- LiTl(111)/CaSO4(001) interface: ML-r2SCAN+rVV10 shortest distance across 2.0 Å
- MoSe2(0001)/Na2S(111) interface: ML-r2SCAN+rVV10 shortest distance across 3.0 Å
- W5Si3(110)/GdScO3(100) interface: ML-r2SCAN+rVV10 shortest distance across 1.9 Å
- Pbcn MgNb2O6(100) on P42/mnm SnO2(101): ML-r2SCAN+rVV10 shortest distance across 2.0 Å
- In(101)/MgB4(100) interface: ML-r2SCAN+rVV10 shortest distance across 2.5 Å
- hexagonal MoTe2(0001)/Sr3As4(010) interface, lattice match 2: ML-r2SCAN+rVV10 shortest distance across 3.3 Å
- Co2Al9(101)/FeAl6(001) interface: ML-r2SCAN+rVV10 shortest distance across 2.3 Å
- CoPt(100)/PmPo(100) interface: ML-r2SCAN+rVV10 shortest distance across 2.7 Å
- GdVO4(110)/BeSe(110) interface: ML-r2SCAN+rVV10 shortest distance across 1.6 Å
- Ag2BaSnS4(001)/MgSe(100) interface: ML-r2SCAN+rVV10 shortest distance across 2.6 Å
- Cr(100)/Cu3Au(110) interface: ML-r2SCAN+rVV10 shortest distance across 2.5 Å
- Pbcn V2C(010) on P63/mmc Os(0001): ML-r2SCAN+rVV10 shortest distance across 2.0 Å
- Fd-3m NdMg2(100) on Fm-3m SrF2(111): ML-r2SCAN+rVV10 shortest distance across 2.1 Å
- TiB2(0001)/BaAg5(11-21) interface: ML-r2SCAN+rVV10 shortest distance across 2.5 Å
- Sb2Te(0001)/cubic LaAlO3(110) interface: ML-r2SCAN+rVV10 shortest distance across 3.0 Å
- Pm-3m SrTiO3(100) on Cmcm SnSe(010): ML-r2SCAN+rVV10 shortest distance across 2.6 Å
- BP(111)A/MnBi(10-10) interface: ML-r2SCAN+rVV10 shortest distance across 2.3 Å
- Cr2AlC(10-10)/La2Hf2O7(110) interface: ML-r2SCAN+rVV10 shortest distance across 1.8 Å
- Sr2Nb5O9(001)/LaRhO3(001) interface, lattice match 3: ML-r2SCAN+rVV10 shortest distance across 2.0 Å
- TiSi2(001) (Fddd)/cubic GaN(110) interface: ML-r2SCAN+rVV10 shortest distance across 1.8 Å
- Sr2NI(0001)/CdBr2(0001) [4H polytype] interface: ML-r2SCAN+rVV10 shortest distance across 3.9 Å
- Imma SiB3(010) on Pnma YScO3(001): ML-r2SCAN+rVV10 shortest distance across 1.6 Å
- GaAs(110)/GeS(100) interface: ML-r2SCAN+rVV10 shortest distance across 2.9 Å
- I4/mcm TlInSe2(100) on P21/m NbSe3(10-1): ML-r2SCAN+rVV10 shortest distance across 3.1 Å